Surrogate-model predictions

[ML-estimated r2SCAN] HfO2 [P21/c], vacancy-assisted In on Hf sites (with V_Hf) with charge -5, monoclinic: migration barrier = 2.34 eV
[ML-HSE06] wurtzite GaN, Li_Ga-Ga_i pair: neutral-state association energy = 7.82 eV
[estimated HSE06] cubic Y2O3 [Ia-3], nearest-neighbor pair of Ti on the Y site and Ge replacing an Y atom (remark: shallow levels aren't counted): +2/0 ionization level above the VBM = 3.47 eV
[ML-estimated HSE06] wurtzite ZnO, F at an interstitial site and the Mg-on-Zn substitution on neighbouring sites: charge-neutral pair binding energy = 0.31 eV
[ML-HSE06] monoclinic ZrO2, Mo_Zr-Ta_Zr pair (remark: shallow levels aren't counted): energy of the +3/+2 transition below the conduction band bottom = 2.62 eV
[ML-estimated HSE06] alpha-Al2O3, C_Al substitutional defect directly beside Fe substituting for Al: pair binding energy for a Fermi level at the valence band's top = -0.69 eV
[estimated HSE06] wurtzite AlN, single Ga atom replacing Al adjacent to one Fe atom in place of a host Al atom: binding energy (positive if they attract) (Fe_Al(0) + Ga_Al(0) → Fe_Al–Ga_Al(0)) = -0.02 eV
[estimated HSE06] CuAu-I ordered InGaAs2 [P-4m2], substitutional Ge on the In site and Te substituting for As on neighbouring sites, an ordered alloy: fixed-charge binding energy (q = +2) = -0.44 eV